Surrogate-model predictions

- F-43m CdTe (100)/P2_13 RuSi (100) junction: ML-r2SCAN+rVV10 work of separation 1.23 J m⁻²